Surrogate-model predictions

ZnTe, Gaᵢ diffusion, +1 charge state by surrogate r2SCAN -> migration barrier 1.02 eV
Ge, Al–Be complex (Al_Ge–Be_Ge) by estimated HSE06 -> binding energy Eb (Al_Ge′ + Be_Ge′′ → (Al_Ge-Be_Ge)′′′, energy released on pairing) -0.87 eV
4H-SiC (P63mc), As on Si's site next to Sc on C's site by surrogate HSE06 -> binding energy Eb (Fermi level at the valence band maximum, energy released on pairing) -0.17 eV
Si, Ni–Si complex (Niᵢ–Siᵢ) by surrogate HSE06 -> binding energy Eb (Niᵢ× + Siᵢ•• → (Niᵢ-Siᵢ)••, energy released on pairing) 0.45 eV
zinc-blende AlAs (F-43m), F on As's site next to interstitial Na by ML-HSE06 (remark: shallow levels aren't counted) -> E(2+/+) - E_VBM 0.47 eV
BN (F4̄3m), Geᵢ diffusion, zinc-blende, neutral by surrogate r2SCAN -> migration barrier 1.91 eV
Al₂O₃ (R3̄c), Teᵢ diffusion, corundum, +2 charge state by ML-estimated r2SCAN -> migration barrier 2.36 eV
α-quartz SiO₂ (P3₂21), Hf–Te complex (Hf_Si–Te_O) by ML-estimated HSE06 (remark: shallow levels aren't counted) -> E(2+/+) - E_VBM 1.56 eV
2H-WSe₂ (P6₃/mmc), Zr–H complex (Zr_W–Hᵢ) by estimated HSE06 (remark: shallow levels aren't counted) -> E(0/-) - E_VBM 0.13 eV
monoclinic ZrO₂, Ca–Li complex (Ca_Zr–Liᵢ) by estimated HSE06 -> binding energy Eb (neutral defects, energy released on pairing) 3.89 eV
GaAs, As–Zr complex (As_Ga–Zr_Ga) by ML-predicted HSE06 (remark: shallow levels aren't counted) -> E_CBM - E(3+/2+) 1.2 eV
beta-Ga₂O₃ (C2/m), F–K complex (F_O–K_Ga) by estimated HSE06 -> binding energy Eb (F_O• + K_Ga• → (F_O-K_Ga)••, energy released on pairing) 0.65 eV